Neural-network predictions for possibly hypothetical materials

Calculations on Pb2VUO6 (Fm-3m) with ML-r²SCAN+U yield an electron DOS effective mass of 5.4 m0.
With ML-r²SCAN+U, we obtain for BiNi2InAs2O10 (P2_1/m, No. 11) an electron DOS effective mass of 0.64 m0.
Calculations on RbBaVF6 (Imma, No. 74) with ML-r²SCAN+U yield an electron DOS effective mass of 20.6 m0.
With ML-r²SCAN+rVV10, we obtain for Pb2CdBr6 (P-31m, No. 162) an electron DOS effective mass of 0.64 m0.
Calculations on LiDyO2 (R-3m, No. 166) with ML-r2SCAN meta-GGA yield an electron DOS effective mass of 1.38 m0.
With ML-r2SCAN meta-GGA, we obtain for SrAgPoF (C222_1, No. 20) an electron DOS effective mass of 0.181 m0.
With ML-r2SCAN meta-GGA, we obtain for Na3GdF6 (I4/m, No. 87) an electron DOS effective mass of 29 m0.
Calculations on C2H9AgN2O2 (P21/c) with ML-r²SCAN+rVV10 yield an electron DOS effective mass of 1.34 m0.
With ML-r²SCAN+rVV10, we obtain for ordered Cs0.5K0.5SnSb (P3m1, No. 156) an electron DOS effective mass of 0.29 m0.
Calculations on Ga(SO4)F (C2/c, No. 15) with ML-r2SCAN meta-GGA yield an electron DOS effective mass of 0.50 m0.
With ML-r2SCAN meta-GGA, we obtain for Ba5Sb4O15 (P2_1/c, No. 14) an electron DOS effective mass of 0.42 m0.
With ML-r²SCAN+U, we obtain for Zn4Ta2O9 (P-3c1) an electron DOS effective mass of 0.48 m0.
With ML-r²SCAN+rVV10, we obtain for C3H12Na2N6O7S (C2/c) an electron DOS effective mass of 0.70 m0.
Calculations on CsWSbO6 (Ima2, No. 46) with ML-r2SCAN meta-GGA yield an electron DOS effective mass of 2.8 m0.
With ML-r²SCAN+rVV10, we obtain for C32F24N2O14Rh2 (P-1, No. 2) an electron DOS effective mass of 7.4 m0.
With ML-r²SCAN+U, we obtain for BaMgVF6 (C2/c, No. 15) an electron DOS effective mass of 0.48 m0.
Calculations on Na2YInCl6 (P1, No. 1) with ML-r²SCAN+rVV10 yield an electron DOS effective mass of 3.2 m0.
Calculations on C20H34N4O8 (P-1, No. 2) with ML-r²SCAN+rVV10 yield an electron DOS effective mass of 8.1 m0.
Calculations on CsCuYBr6 (P1, No. 1) with ML-r²SCAN+rVV10 yield an electron DOS effective mass of 7.1 m0.
With ML-r2SCAN meta-GGA, we obtain for AuAlHfS3 (P1, No. 1) an electron DOS effective mass of 0.97 m0.
Calculations on Hf6CCl14 (Cmce, No. 64) with ML-r2SCAN meta-GGA yield an electron DOS effective mass of 6.7 m0.
With ML-r²SCAN+rVV10, we obtain for C16H16Mg2OS (P-1, No. 2) an electron DOS effective mass of 5.0 m0.
Calculations on K2AsO3F (P2_1, No. 4) with ML-r2SCAN meta-GGA yield an electron DOS effective mass of 0.56 m0.
With ML-r²SCAN+U, we obtain for Nb6Cr3Ni2Sb6O12F18 (I4mm) an electron DOS effective mass of 3.6 m0.